Al0.8125Ga0.1875As/Al0.875Ga0.125As0.8125P0.1875 heterojunction, (001) orientation, at the in-plane lattice constant of In0.3125Ga0.6875P by ML-HSE06 with spin–orbit coupling (remark: this method failed a lab check) -> valence-band edge of the first layer above that of the second layer 0.16 eV
SrAu8Al4 in I4/mmm, no. 139, (321) facet by ML-r2SCAN -> specific surface energy 0.92 J/m2
Ca2SnO4 (calcium orthostannate) in Ama2, no. 40 by ML-r2SCAN -> hole eff. mass 3.17 m_e
Mo2C (dimolybdenum carbide) in I41/amd, no. 141, neutral V_C defect, carbon chemical potential at its upper limit by ML-r2SCAN -> ΔE_f 0.57 eV
Y2ZnRhO6 in P21/c, no. 14, Cl_O defect by ML-r²SCAN with HSE06 band edges (remark: further charges may be stable) -> transition level ε(+1/0) measured from the VBM 1.39 eV
Sb5B7O16 in P63/mmc, no. 194, (0001) facet by ML-r2SCAN -> E_vac − E_VBM 5.15 eV
RaGd2MgO6 in P21/m, (010) surface, from the bulk band edges by ML-HSE06 -> E_vac − E_VBM 4.83 eV
CsTaTeO6 in P2/c, no. 13, neutral V_O defect, oxygen chemical potential at its upper limit by ML-HSE06 -> ΔE_f 2.15 eV
Rb2HgPdF6 in I4/mmm, no. 139 by ML-r2SCAN -> hole eff. mass 1.78 m_e
Hg0.1875Zn0.3125Cd0.5S/Al0.0625Ga0.9375As0.1875P0.8125 on Ge(110) by ML-HSE06 with spin–orbit coupling (remark: this method failed a lab check) -> valence-band edge of the first layer above that of the second layer -0.97 eV
CdFe4HgTe4S4 in C2/c, no. 15 by ML-r2SCAN -> ΔH_f -0.31 eV atom⁻¹
V8Fe2CoRh in C2/m, no. 12 by ML-r2SCAN -> ω_p 3.29 eV
Fm-3m Pt(111) on Pnma GeS(001) by ML-r²SCAN+rVV10 with HSE06 band edges (remark: this method failed a lab check) -> Schottky barrier to the conduction band 1.13 eV
La5In2 in C2/c by ML-r2SCAN -> bulk modulus B_0 34.9 GPa
Pnnm Pd2B(101)/Fm-3m Cu(100), fit 4 by ML-r²SCAN+rVV10 (remark: this method failed a lab check) -> work of separation (WoS) 3.12 J/m2
Ba4Mg4Si6Sb2Pd15Au in Fmmm, no. 69 by ML-r2SCAN -> ω_p 3.15 eV